Estimated by a model fitted to DFT

ML-r2SCAN+rVV10 run on Ta(100)/ScPdSb(100) interface (remark: this method failed a lab check: work of separation) finished: work of separation = 2.69 J/m2